Estimated by a model fitted to DFT

P63/mmc WSe2(0001) on Fd-3m Ge(100)
functional: ML-predicted r2SCAN+rVV10
interface separation energy: 0.4 J/m²

Rh(111) covered by Tc(0001)
functional: ML-predicted r2SCAN+rVV10
interface separation energy: 6.01 J/m²

In(110) covered by NiSi(011)
functional: ML-predicted r2SCAN+rVV10
interface separation energy: 1.67 J/m²

Cs2P3(111) covered by ZrC(100)
functional: ML-predicted r2SCAN+rVV10
remark: this method failed a lab check: work of separation
interface separation energy: 0.46 J/m²

cubic HfO2(111) covered by LaMg(111)
functional: ML-predicted r2SCAN+rVV10
remark: this method failed a lab check: work of separation
interface separation energy: 1.48 J/m²

Sm2O2Se(01-11) covered by TaNi2(110)
functional: ML-predicted r2SCAN+rVV10
remark: this method failed a lab check: work of separation
interface separation energy: 1.87 J/m²

PtSn2(110) covered by Ta3AlC2(0001)
functional: ML-predicted r2SCAN+rVV10
interface separation energy: 3.1 J/m²

Mg(0001) covered by CaTi2O4(021)
functional: ML-predicted r2SCAN+rVV10
interface separation energy: 2.1 J/m²

SnSe(100) [Pnma] covered by B6P(10-11)
functional: ML-predicted r2SCAN+rVV10
interface separation energy: 1.26 J/m²

YScO3(001) covered by Co2MnSi(110)
functional: ML-predicted r2SCAN+rVV10
remark: this method failed a lab check: work of separation
interface separation energy: 1.74 J/m²

SrIn2P2(0001) covered by fcc Co(111)
functional: ML-predicted r2SCAN+rVV10
remark: this method failed a lab check: work of separation
interface separation energy: 2.17 J/m²

MgCN2(11-20) covered by Be(0001)
functional: ML-predicted r2SCAN+rVV10
remark: this method failed a lab check: work of separation
interface separation energy: 0.61 J/m²

NbSb2(001) covered by Nb3Te(110)
functional: ML-predicted r2SCAN+rVV10
interface separation energy: 3.61 J/m²

Ta(100) covered by Bi2Ru2O7(100)
functional: ML-predicted r2SCAN+rVV10
interface separation energy: 5.06 J/m²

Im-3m Li(111) on P6/mmm NdGa2(0001)
functional: ML-predicted r2SCAN+rVV10
interface separation energy: 1.95 J/m²

tetragonal ZrO2(101) covered by CoSi2(111)
functional: ML-predicted r2SCAN+rVV10
remark: this method failed a lab check: work of separation
interface separation energy: 1.79 J/m²